Estimates for ideal, clean interfaces

crystal & theory & remark & work of separation [J/m²] \\
\hline
IrGe₄(0001) [P3₁21]/Au(100) [Fm3̄m] stack & estimated r²SCAN+rVV10 & - & 2.27 \\
Bi₄Se₃(0001) [R3̄m]/Pt₂Si(101) [I4/mmm] stack & estimated r²SCAN+rVV10 & - & 1.12 \\
CrB(010) [Cmcm]/Cu₃AsS₄(010) [Pmn2₁] stack & estimated r²SCAN+rVV10 & this method failed a lab check: work of separation & 2.84 \\
NdGa₂(0001) [P6/mmm]/HoTl(100) [Pm3̄m] stack & estimated r²SCAN+rVV10 & - & 2.64 \\
Mg(0001) [P6₃/mmc]/TiS₃(001) [P2₁/m] stack & estimated r²SCAN+rVV10 & this method failed a lab check: work of separation & 1.01 \\
I-42d CuInSe2(101) on P-3m1 SrMg2As2(10-11) & estimated r²SCAN+rVV10 & - & 0.65 \\
Ir(111) [Fm3̄m]/GaP(100) [F4̄3m] stack & estimated r²SCAN+rVV10 & this method failed a lab check: work of separation & 3.68 \\
La(100) [Fm3̄m]/LuMg(100) [Pm3̄m] stack & estimated r²SCAN+rVV10 & - & 2.31 \\
R-3m CuCrO2(1-102) on F-43m ZrCoBi(100) & estimated r²SCAN+rVV10 & - & 1.63 \\
Hf(0001) [P6₃/mmc]/RbTbS₂(101̄4) [R3̄m] stack & estimated r²SCAN+rVV10 & this method failed a lab check: work of separation & 1.61 \\
NbAs(001) [I4₁md]/CoGe(100) [C2/m] stack & estimated r²SCAN+rVV10 & - & 3.77 \\
WSe₂(0001) [P6₃/mmc]/Li₂Se(110) [Fm3̄m] stack & estimated r²SCAN+rVV10 & - & 0.27 \\